Surrogate-model predictions

compound	functional	work of interfacial separation [J/m2]
tetragonal SrS2 (001) on top of B3 AlSb (110)	ML-r2SCAN+rVV10	1.73
orthorhombic Al2TiO5 (010) on top of rhombohedral perovskite CsGeI3 (11-20)	ML-r2SCAN+rVV10	0.46